Estimates from a network trained on simulations for materials that may not exist (not calculations).

ML-r²SCAN+rVV10 and r²SCAN gives BaCa₅Se₆ in C2/m a dimensionless Fröhlich hole–phonon coupling constant of 1.87.